ML-r²SCAN predicts that Li2MgUS4 (P2/m, monoclinic) has a μ_0M_s of 0.160 T.

ML-r²SCAN gives Hf3Mn4Cr12Fe3B5 (P42/n) a μ_0M_s of 0.045 T.